Estimated by a model fitted to DFT

* diamond (carbon), Na_i–V_C complex: ML-predicted HSE (remark: shallow levels aren't counted) ε(1+/0) − E_v 0.82 eV
* wurtzite aluminium nitride, N_i–Mn_i complex: estimated HSE (remark: shallow levels aren't counted) ε(1+/0) − E_v 2.73 eV
* zinc-blende Si0.5Ge0.5, In_Si–Ag_Ge complex, ordered arrangement of the alloy atoms: ML-estimated HSE (remark: shallow levels aren't counted) ε(1-/2-) − E_v 0.83 eV
* alpha-aluminum(III) oxide, Co_i–I_O complex: ML-HSE (remark: shallow levels aren't counted) ε(0/2-) − E_v 7.69 eV
* hexagonal La2O3 in P-3m1, B on La's site next to C on La's site: ML-predicted HSE (remark: shallow levels aren't counted) ε(5-/7-) − E_v 5.1 eV
* diamond cubic elemental silicon, defect pair of the vanadium interstitial and B at a substitutional site: ML-estimated HSE (remark: shallow levels aren't counted) ε(1+/0) − E_v 0.83 eV
* HfSiO4 in I41/amd, B on Hf's site next to C on Si's site: estimated HSE (remark: shallow levels aren't counted) ε(0/1-) − E_v 1.8 eV
* zinc-blende gallium monoarsenide, Ni_i–Ca_Ga complex: estimated HSE (remark: shallow levels aren't counted) ε(1+/0) − E_v 0.37 eV
* 3C-carborundum in F-43m, #216, N_C–Mo_C complex: ML-HSE (remark: shallow levels aren't counted) ε(2+/1+) − E_v 1.44 eV
* monoclinic hafnium(IV) oxide, Cu_i–V_O complex: estimated HSE (remark: shallow levels aren't counted) ε(4+/3+) − E_v 1.53 eV
* wurtzite beryllium monoxide, K_i–Cu_Be complex: estimated HSE (remark: shallow levels aren't counted) ε(0/2-) − E_v 8.34 eV
* rhombohedral lanthanum aluminium oxide in R-3c, #167, Na_i–Cu_Al complex: estimated HSE (remark: shallow levels aren't counted) ε(0/1-) − E_v 2.64 eV